A fitted model's guesses for possibly hypothetical materials (not simulated directly)

## CdZnTeSe(11-21) (No. 156)
ML-r2SCAN+rVV10 results
ionization energy: 5.6 eV

## Cs3AuO(001) (No. 62)
ML-r2SCAN results
surface energy: 0.2 J/m²

## SrF2 (No. 136), V_F migration, ion charge: -1, path: the easiest
ML-r2SCAN on a learned potential's paths results
migration barrier: 0.3 eV

## crystalline Ti3VN4 electrode on a-HfO2, interfacial oxygen 2 nm⁻²
ML-r2SCAN results
remark: a learned potential made the glass; this method failed a lab check
effective work function: 4.5 eV